A fitted model's guesses for possibly hypothetical materials:

Formula & Symmetry & System & Method & E_f (close antisite pair) [eV] \\
\hline
Ca5W3O12 & P-62m & W and Ca on each other's sites, charge: 0 & ML-DFT-r2SCAN & 3.29 \\
LaTaSi & I4/mmm, #139 & paired La-on-Ta and Ta-on-La antisites, charge: 0 & ML-DFT-r2SCAN & 2.70 \\
Sr3ScYO6 & R-3c & Y and Sc on each other's sites, charge: 0 & ML-DFT-r2SCAN & 0.70 \\
magnesium silicon phosphide & P41212, #92 & paired P-on-Mg and Mg-on-P antisites, charge: 0 & ML-r2SCAN+rVV10 & 2.85 \\
In4GeSb2Te & I-42m & Sb and Te on each other's sites, charge: 0 & ML-r2SCAN+rVV10 & 0.01 \\
ZrSn4O10 & R3m, #160 & paired Sn-on-Zr and Zr-on-Sn antisites, charge: 0 & ML-DFT-r2SCAN & -0.23 \\
germanium diphosphide & Pbam, #55 & paired P-on-Ge and Ge-on-P antisites, charge: 0 & ML-r2SCAN+rVV10 & 0.59 \\
Nb4GeC2Sb & P-6m2, #187 & paired Ge-on-Nb and Nb-on-Ge antisites, charge: 0 & ML-DFT-r2SCAN & 4.49 \\
TmCuO3 & Pnma, #62 & paired Tm-on-Cu and Cu-on-Tm antisites, charge: 0 & ML-DFT-r2SCAN & 2.95 \\
BeMgSn2P4 & I-4, #82 & paired Be-on-Mg and Mg-on-Be antisites, charge: 0 & ML-DFT-r2SCAN & 0.00 \\
MgHgSi2P4 & I-4, #82 & paired Hg-on-Mg and Mg-on-Hg antisites, charge: 0 & ML-DFT-r2SCAN & 0.08 \\
Au2ZnRhO6 & Immm & Rh and Zn on each other's sites, charge: 0 & ML-DFT-r2SCAN & 0.51 \\
GaAl3P4 & P4/nmm & P and Al on each other's sites, charge: 0 & ML-r2SCAN+rVV10 & 2.72 \\
Na2SnGeP2 & Pmc21, #26 & paired Ge-on-Sn and Sn-on-Ge antisites, charge: 0 & ML-r2SCAN+rVV10 & 0.15 \\
MgZn14NiSe16 & P3, #143 & paired Mg-on-Zn and Zn-on-Mg antisites, charge: 0 & ML-DFT-r2SCAN & -0.22 \\
La2Sr13 & P-1, #2 & paired La-on-Sr and Sr-on-La antisites, charge: 0 & ML-DFT-r2SCAN & -0.09 \\
HfMoO4 & I41/a, #88 & paired Hf-on-Mo and Mo-on-Hf antisites, charge: 0 & ML-DFT-r2SCAN & 0.87 \\
platinum dioxide & P-3m1, #164 & paired Pt-on-O and O-on-Pt antisites, charge: 0 & ML-r2SCAN+rVV10 & 7.73 \\
CeInOSe2 & R-3, #148 & paired Ce-on-Se and Se-on-Ce antisites, charge: 0 & ML-DFT-r2SCAN & 5.85 \\
Sc6IrTe2 & P-62m, #189 & paired Ir-on-Te and Te-on-Ir antisites, charge: 0 & ML-DFT-r2SCAN & 1.16 \\
CrCu6Ag6SnW2Se16 & P-1, #2 & paired Cu-on-Sn and Sn-on-Cu antisites, charge: 0 & ML-DFT-r2SCAN & 1.06 \\
ordered Ga0.875Al0.125Sb & F-43m, #216 & paired Al-on-Ga and Ga-on-Al antisites, charge: 0 & ML-DFT-r2SCAN & -0.04 \\
NiAg2Ge3Te5S & R3m, #160 & paired Ge-on-Ni and Ni-on-Ge antisites, charge: 0 & ML-r2SCAN+rVV10 & 0.65 \\
Hf5Si3 & I4/mcm & Si and Hf on each other's sites, charge: 0 & ML-DFT-r2SCAN & 3.93 \\